Surrogate-model predictions for possibly hypothetical materials (not simulated directly).

ML-r2SCAN meta-GGA run on Nd2Co3Si2 (C2/m) finished: opaque-surface solar absorptance α_sol = 45.7 %
ML-r2SCAN meta-GGA run on ZrTi2O6 (20-1) surface (C2/m) finished: filled surface-state level above Ev = 0.256 eV
ML-r2SCAN meta-GGA run on Rh5Cu5B2 (F-43m) finished: S-wave velocity VS = 2.76 km/s
ML-r2SCAN+U run on Zn3CuO5 (I4/mcm) finished: elastic stiffness C33 = 207 GPa
ML-r2SCAN meta-GGA run on CaPtAl2 (Cmcm) finished: reflectance at a wavelength of 633 nm = 55.2 %
ML-r2SCAN+rVV10 run on Ag2CdSiTe4 (I-42m) finished: average phonon wavenumber = 125 cm-1
ML-r2SCAN meta-GGA run on CsK2BN2 (I4/mmm) finished: electron effective mass me* along the c direction = 0.45 m₀
ML-r2SCAN meta-GGA run on Mn2Pd3Ir3 (P222) finished: RMS Fermi velocity = 2.73 ×10⁵ m/s